These calculated values have been blurred a little, so none is exact.

Method: approximate HSE06; property: pair binding energy (neutral pair from neutral constituents, positive = bound); structure: a complex of a S-for-O substitution and a Sn-for-Ga substitution in β-Ga₂O₃ (C2/m); value: about -0.5 eV.
According to approximate r²SCAN, the grain boundary segregation free energy for Ge dissolved in Ru at 800 K equals -0.65 eV.
The short answer is that the approximate r²SCAN partitioning energy (bulk AlN minus bulk GaN) for C substituting for N at the AlN/GaN(0001) heterointerface (2.85×10¹⁴ per cm²) is about 1.2 eV.
The approximate r²SCAN+rVV10 with HSE06 band edges data give the E_c − E_F at the interface for monolayer MoSSe (S side down) on HfTe2 (remark: this method failed a lab check: a barrier's change between two contacts, against spectra) as 0.78 eV.
Going by approximate r²SCAN+rVV10 with HSE06 band edges, the CBM of the film relative to the substrate for the cubic Ag₂O(110)/half-Heusler ThNiSn(110) interface should be -0.3 eV.
In the case of vanadium dissolved in Ta at 900 K, the segregation energy at the most favourable site from approximate r²SCAN is -0.35 eV.
For reference, the approximate HSE06 E_c − ε(0/2-) for a complex of a C-for-Al substitution and H at an interstitial site in corundum (Al₂O₃) (remark: C_Al–H_i(-2) has rearranged away from the named sites) is about 2.7 eV.
Question: For As on N's site next to interstitial N in wurtzite GaN (P63mc) (remark: As_N–N_i(-1) is lower with its parts further apart), what is the ε(0/-) − E_v in approximate r²SCAN? Answer: 2.43 eV.
For the metastable E_c − ε(2+/+) for interstitial H next to interstitial H in 2H-WSe2 (P63/mmc), the approximate HSE06 value is 0.32 eV.
Approximate r²SCAN | interstitial Li at the GaP/Si(001) interface (1.69×10¹⁴ per cm²) | energy to move the dopant from the silicon interior to the GaP interior | 0.37 eV
We consider Re dissolved in Ag at 500 K, for which the approximate r²SCAN grain boundary segregation free energy is about -0.20 eV.
In the approximate HSE06 description of a complex of a F-for-O substitution and H at an interstitial site in wurtzite BeO, the ε(2+/0) − E_v is 4.23 eV.
